ML estimates for possibly hypothetical materials (not simulated directly):

When Ba3MnN3 (barium manganese nitride) (P63/m) is calculated with ML-r²SCAN, the shear modulus μ is 21.6 GPa. We ran ML-r²SCAN on the (001) face of NPt3 (I4/mmm) and found that its workfunction is 5.64 eV. When RbY3Zr2O9 (rubidium yttrium zirconium oxide) (P21/m) is calculated with ML-r²SCAN, the bulk modulus is 129 GPa. When amorphous Se0.4S0.38Ge0.12As0.1 is calculated with ML-r²SCAN (remark: a learned potential made the glass), the static dielectric constant ε0 is 7.05. When Al on Si's site in Mg2SiO4 (Pnma) is calculated with an ML model of the study of a defect (r2SCAN, against HSE06's band edges) (remark: further charges may be stable), the mid-gap defect formation energy in the most favourable chemical-potential limit is 0.36 eV. When SrTh7Cr7SnSe23 (P213) is calculated with ML-r2SCAN and HSE06, the static dielectric constant ε0 is 21.9. We ran ML-r²SCAN on the (211) face of Pt4Ru7As6 (platinum ruthenium arsenide) (Im-3m) and found that its workfunction is 4.78 eV. When Rb2K2NiCl6 (rubidium potassium nickel chloride) (P-1) is calculated with ML-r2SCAN+U+rVV10, the me* is 26.0 mₑ.